Mn₃WLi₂N₆ [P6₃/mcm, no. 193] was studied in ML-r²SCAN, where its estimated band gap E_g equals 0.00 eV.
NiFe₃TaHf [R3m, no. 160] was studied in ML-revTPSS, where its estimated band gap E_g equals 0.00 eV.